Estimates from a network trained on simulations for materials that may not exist.

tetragonal AcRu2Ge2 (P4/nmm, tetragonal) by ML-r²SCAN -> formation energy from the elements -0.60 eV per atom